Within ML-DFT (r2SCAN), the (113) surface of tetragonal Nb₂Ga₃Co₃ [P-4m2] is found to have a work function of 4.45 eV.

Zr2SN2 [C2] was studied in ML-DFT (r2SCAN), where its hole mass equals 0.80 m_e.

Within ML-r2SCAN+rVV10 with HSE06 band edges, the bcc Nb(110)/tetragonal ScPO₄(110) interface (remark: this method failed a lab check) is found to have an electron barrier of 1.62 eV.

Within ML-r2SCAN+rVV10, the (10-10) surface of hexagonal Ca₆AlP₅ [P6₃/mcm] is found to have a surface energy of 0.89 J/m².

amorphous SiO2/HfO2 with an oxide layer of 75% Sc and 25% Cs was studied in ML-DFT (r2SCAN) (remark: a learned potential made the glass; this method failed a lab check; the HfO2 is largely crystalline), where its threshold shift equals -0.625 V.

cubic Y₃Zr₃Sb₁₂Ru₂ [P-43m] was studied in ML-r2SCAN+rVV10, where its shear modulus equals 44.4 GPa.

Within ML-DFT (r2SCAN), tetragonal SrY₂Sc₂In₂O [P4/mmm] is found to have a bulk modulus of 65 GPa.

Within ML-DFT (r2SCAN), the (100) surface of monoclinic HAsO₃ [P2₁/m] (from the bulk band edges) is found to have an ionization potential of 8.41 eV.

a tetragonal AgInSe₂(110)/orthorhombic SrSnO₃(001) stack was studied in ML-r2SCAN+rVV10 (remark: this method failed a lab check), where its work of separation equals 1.14 J/m².

trigonal Ba₄LiSc₃Al₇Fe₆ [P3m1] was studied in ML-DFT (r2SCAN), where its resistivity at 300 K equals 118 μΩ cm.

Within ML-DFT (r2SCAN), orthorhombic Ti₅NbN₄ [Pmm2] is found to have a predicted band gap of 0.00 eV.

tetragonal Na₃BeF₅ [I4/mcm] was studied in ML-PBE0, where its static permittivity equals 6.8.

Within ML-hybrid DFT (HSE06), cubic LiGaSi [F-43m] is found to have an electronic permittivity of 15.8.

Within ML-DFT (r2SCAN), crystalline ZrW on amorphous Al2O3 (remark: a learned potential made the glass; this method failed a lab check) is found to have an effective work function of 3.77 eV.

The W–Ta exchange defect in tetragonal TaW₂N [P4/nmm] (charge: 0) was studied in ML-DFT (r2SCAN), where its energy to exchange two nearby atoms equals 0.53 eV.

the cubic VN(100)/orthorhombic Ca₃AsN(100) interface was studied in ML-r2SCAN+rVV10 with HSE06 band edges (remark: this method failed a lab check), where its electron barrier equals 1.53 eV.